{"compound": "(100)-oriented LaNiAgAl5 surface", "space_group": "Imm2", "method": "ML-r2SCAN+rVV10", "work function [eV]": 4.26}
{"compound": "(11-22)-oriented YZnNpO6 surface", "space_group": "P-31c", "method": "ML-DFT (r2SCAN)", "E_vac − E_VBM [eV]": 6.49}
{"compound": "Zr5Ge3 on Si(001), with segregated Sb", "method": "ML-r2SCAN with HSE06 band edges", "remark": "this method failed a lab check", "n-type SBH [eV]": 0.27}
{"compound": "(120)-oriented ordered Mg0.5Zn0.5Te surface", "space_group": "Pna21", "method": "ML-r2SCAN+rVV10", "E_vac − E_VBM [eV]": 5.76}
{"compound": "Sb2Te2Se(0001) contacted by ruthenium diboride (100)", "method": "ML-r2SCAN+rVV10 with HSE06 band edges", "remark": "this method failed a lab check", "n-type SBH [eV]": -0.28}
{"compound": "InAs0.1875P0.8125/In0.3125Al0.6875P on GaAs(001)", "method": "ML-HSE06 with spin–orbit coupling", "remark": "this method failed a lab check", "conduction band offset ΔE_c (positive if lower in InAs0.1875P0.8125) [eV]": 0.27}
{"compound": "C12H18F4N2OZn", "space_group": "P-1", "method": "ML-r2SCAN+rVV10", "effective mass of holes [m_e]": 10.6}
{"compound": "Ta0.66Si0.34O2.33 glass", "method": "ML-DFT (r2SCAN)", "remark": "a learned potential made the glass", "E_form [eV per atom]": -2.92}
{"compound": "β-In0.5Al1.5O3–β-AlGa0.75In0.25O3 heterointerface on β-Al0.25Ga1.75O3(010)", "method": "an ML model of a dielectric-dependent hybrid with spin–orbit coupling", "remark": "this method failed a lab check", "conduction band offset ΔE_c (positive if lower in β-Al1.5In0.5O3) [eV]": -0.18}
{"compound": "Ti(0001) on Nb2C(01−11) (anti-CdI2 structure)", "method": "ML-r2SCAN+rVV10", "remark": "this method failed a lab check", "W_sep [J m⁻²]": 4.54}
{"compound": "Cs6MgNiSn4Au3", "space_group": "F-43m", "method": "ML-DFT (r2SCAN)", "incompressibility [GPa]": 19.1}
{"compound": "(001)-oriented CaMn2Bi2 surface", "space_group": "P21/m", "method": "ML-DFT (r2SCAN)", "specific surface energy [J m⁻²]": 0.51}